Machine-learning estimates.

At the ML-r²SCAN level, the (10-14) surface of YInW2N6 [R3] shows a surface energy σ of 1.35 J/m2. At the ML-HSE06 level, Sr2TiSn2GeO10 [P21] shows a clamped-ion dielectric permittivity ε(∞) of 3.57. At the ML-r²SCAN+rVV10 level, Pm-3m CoGa(110) on F-43m CdS(110) (remark: this method failed a lab check) shows a work of interfacial separation of 1.23 J/m2. At the ML-HSE06 level, LiBaAl3N4 [P-1] shows a clamped-ion dielectric permittivity ε(∞) of 4.78. According to ML-r²SCAN+rVV10 with HSE06 band edges, the orthorhombic GeAsSe (001)/cubic Si (100) interface has a valence band offset E_v(film) − E_v(substrate) of -0.54 eV. At the ML-r²SCAN level, the orthorhombic Ta₇MnNb₇PO₄₀(310) surface [C222₁, no. 20] shows a surface energy σ of 0.95 J/m2. At the ML-r²SCAN+U level, trigonal MgZnNiTi₃O₉ [P3, no. 143] shows a predicted band gap of 3.39 eV. According to ML-r²SCAN, Hf2Pd on diamond(111) has an interfacial energy of 2.39 J/m2. According to ML-HSE06 with spin–orbit coupling, an AlₓGa₁₋ₓAs (x = 0.6875)/AlAs₁₋ₓPₓ (x = 0.25) heterostructure, coherently strained to (001)-oriented Al₀.₅Ga₀.₅P (remark: this method failed a lab check) has a conduction band offset E_c(second layer) − E_c(first layer) of -0.21 eV. At the ML-HSE06 level, C3H9N9O [P21] shows a predicted band gap of 5.07 eV. At the ML-r²SCAN+rVV10 level, the monoclinic zirconium gallium sulfide Zr₁₀GaS₁₂(101̄) surface [C2/m, no. 12] shows a work function Φ of 3.69 eV. At the ML-r²SCAN level, the rhombohedral silver scandium sulfide Ag₃ScS₃(0001) surface [R3̄, no. 148] shows an ionization potential of 5.38 eV. According to ML-r²SCAN+rVV10, trigonal Pd₃P₂S₈ (0001) covered by tetragonal CaMoO₄ (001) (remark: this method failed a lab check) has a work of interfacial separation of 0.18 J/m2. At the ML-r²SCAN+rVV10 level, Be (0001)/ThH2-structured Pt₂Si (101) (remark: this method failed a lab check) shows a work of separation (WoS) of 2.85 J/m2. At the ML-r²SCAN+rVV10 level, triclinic C₆H₁₁ScCl₂O [P1̄, no. 2] shows an effective mass of electrons of 14.6 m₀. According to ML-r²SCAN, the (0001) surface of BiScTeO6 [P-31c] (from the bulk band edges) has an ionization potential of 5.50 eV. According to ML-r²SCAN+rVV10, a-(In₂O₃)₀.₃₈₉(WO₃)₀.₆₁₁ (remark: a learned potential made the glass) has a density of 6.62 g/cm^3. At the ML-r²SCAN level, the monoclinic potassium sodium tin antimonide KNa₄SnSb₃(101̄) surface [P2₁/c, no. 14] shows an ionization potential of 3.13 eV. According to ML-r²SCAN+rVV10, amorphous Ge44Te31Se25 (remark: a learned potential made the glass) has a Young modulus of 25.7 GPa. According to ML-r²SCAN, ZnSnTeO6 [P321] has an electronic contribution to the dielectric constant from r2SCAN of 4.09. According to ML-r²SCAN+rVV10, a-(TiO₂)₀.₄₆(SiO₂)₀.₃₆(CaO)₀.₁₈ (remark: a learned potential made the glass) has a ΔE_f of -3.21 eV/atom. According to ML-PBEsol, orthorhombic Sr-Cu-Ga compound Sr₂Cu₂Ga [Immm, no. 71] has a shear modulus of elasticity of 21.1 GPa. At the ML model of a learned potential level, a-(La₂O₃)₀.₃₆₄(SiO₂)₀.₆₀₁(Y₂O₃)₀.₀₃₅ shows a density of 4.81 g/cm^3. At the ML-r²SCAN level, trigonal Gd₃MnPd₃RuO₁₃ [P3m1, no. 156] shows an effective mass of electrons of 3.0 m₀.